Estimates from a network trained on simulations:

WCuBa2O6 (C2/m) was studied in ML-r²SCAN+U, where its bulk modulus K equals 114 GPa.

Within ML-r2SCAN meta-GGA, LaPd3Ge (Cmcm) (remark: without LO-TO splitting) is found to have an ω_max(Γ) of 233 cm-1.

Within ML-DD-RSH-CAM, Eu_Li in Li8N2Te (I41md) (remark: further charges may be stable) is found to have a (−/0) defect level above the top of the valence band of 3.94 eV.

Rb5IO6 (C2/m) was studied in ML-r2SCAN meta-GGA, where its static relative permittivity equals 9.0.

Within ML-HSE06 hybrid DFT, a (101) slab of C5H10N7NaAs2 (P-1) (from the bulk band edges) is found to have an ionization potential of 6.47 eV.

Pt7Sc3Si4 (C2/m) was studied in ML-r2SCAN meta-GGA, where its shear modulus equals 73 GPa.

Within ML-HSE06 hybrid DFT, In3U3Na4Ba3Cs3S17 (P-1) is found to have an estimated band gap of 2.15 eV.

A (711) slab of AlPt5Zr (C2/m) was studied in ML-r2SCAN meta-GGA, where its work function equals 5.00 eV.

Within ML-r²SCANh, AlAgS2 (I-42d) is found to have a high-frequency dielectric constant ε∞ of 5.03.

Within ML-r2SCAN meta-GGA, MgPb4SeS4 (C2/m) is found to have a high-frequency dielectric constant ε∞ (r2SCAN) of 11.2.

Within ML-r²SCAN and HSE06, Ga2Ti2O7 (P-3) is found to have a static relative permittivity of 21.1.

Within ML-r²SCAN+rVV10 with HSE06 band edges, Pnma NiSi(011) on Fd-3m C(111) (remark: this method failed a lab check) is found to have an n-type barrier height of 4.32 eV.

Y2La3Ni3 (Immm) was studied in ML-r2SCAN meta-GGA, where its formation energy equals -0.18 eV/atom.

Within ML-r2SCAN meta-GGA, Sc2B3C2 (C2/m) is found to have a ρ(300 K) of 17.1 μΩ cm.

Se_F in Sr2NF (Fd-3m) (at the defect's most favorable μ limit) was studied in ML-r²SCAN with HSE06 band edges (remark: further charges may be stable), where its energy of defect formation with the Fermi level at the gap centre equals 1.48 eV.

Within ML-r²SCAN+rVV10, SnBa2S4 (P21/m) is found to have a CBM effective mass of 0.62 mₑ.